Estimates, from a fitted model

Columns: ML-estimated formation enthalpy [eV/atom]; ML-estimated Debye temperature Θ_D [K]; ML-estimated room-temperature thermal conductivity [W/(m K)]; ML-estimated highest phonon frequency [cm⁻¹]
AsRh2: -0.47 334 42.3 276
ErBrO: -3.28 230 3.73 522
Ba2NiSO6 [I4/m]: -2.38 364 2.54 1026
WNi: -0.04 401 41.1 254
Ti2Si2O2: -1.91 714 13.1 533
Cs2Rh2O4: -1.24 215 3.97 713
Ni2FeIn: -0.15 274 39.7 228
K4Na2SmCl9: -2.33 215 0.83 257
K2La3Co3H18O19: -1.64 377 1.52 3432
Br2O5: 0.03 222 2.19 895
SbF5 [C2/m, #12]: -2.27 230 2.58 742
Ge3Co: -0.11 388 15.9 292
Mn1.47Ni0.53P2S6: -0.63 251 4.21 607
ZnIn2 [P63/mmc, #194]: -0.05 186 86 134
Sr2TiAl: -0.11 201 3.68 268
RbAlH4 [P21/c, #14]: -0.29 235 2.50 1876
In3Cu: -0.03 190 50 165
GdHf3Mg3F21: -4.05 370 3.26 669
Pd2Sb: -0.50 192 14.8 195
Ce4Se3N2: -2.11 252 2.17 389
PbBr: -0.69 111 1.94 101
Na2ZnF4: -2.88 383 2.57 509
Na3O: -0.99 287 71 287
LiNO2: -1.00 359 2.54 1378